Estimated by a model fitted to DFT

quartz-type GeO2, Mn atom at an interstitial site, q = +3 by estimated r2SCAN => activation energy for migration 0.38 eV
bixbyite Sc2O3, O-site F with an adjacent O vacancy in the +1 charge state by surrogate r2SCAN => long-range migration barrier 2.22 eV
CdTe in F-43m, Ge hopping via vacancies, zinc-blende, on Cd's site, paired with a vacancy of Cd, charge 0 by ML-HSE06 => kinetic barrier to long-range diffusion 1.81 eV
GaN in P63mc, migration of interstitial copper, wurtzite, charge +2 by ML-estimated r2SCAN => diffusion barrier 0.8 eV
ZrSiO4, +1 state of mobile interstitial In, zircon-type by ML-HSE06 => hopping barrier for long-range diffusion 0.22 eV
Cu2O in Pn-3m, Zn interstitial with charge +2, cuprite by estimated r2SCAN => migration energy 0.4 eV
YF3, Sc in interstitial configuration carrying total charge +1, orthorhombic by ML-predicted r2SCAN => activation energy for migration 1.24 eV
SnO in P4/nmm, vanadium migration by the interstitial mechanism, tetragonal, charge +1 by ML-estimated r2SCAN meta-GGA => migration barrier 0.89 eV
TiSi2, substitutional Br on the Ti sublattice diffusing with a Ti vacancy, C54 by ML-r2SCAN => kinetic barrier to long-range diffusion 3.74 eV
SnO2 in P42/mnm, Cr interstitial carrying total charge +2, rutile by ML-estimated r2SCAN => migration energy 0.76 eV
BN, +3 state of La atom at an interstitial site, hexagonal by surrogate r2SCAN => migration barrier 0.85 eV
polar orthorhombic HfO2, In_Hf + V_Hf complex, q = -5 by ML-r2SCAN => migration barrier 2.43 eV
ZrO2 in P42/nmc, +2 state of diffusing Pt interstitials, tetragonal by ML-r2SCAN => diffusion barrier 2.23 eV
C in Fd-3m, Mn migration by the interstitial mechanism, diamond-cubic, charge +2 by surrogate r2SCAN => migration energy 1.99 eV
fcc Ir, Ag_Ir bound to a nearest-neighbour Ir vacancy by ML-r2SCAN => migration barrier 2.5 eV
BeO in P63mc, Sb_Be with a neighbouring V_Be with charge +1, wurtzite by ML-estimated HSE06 => migration barrier 2.84 eV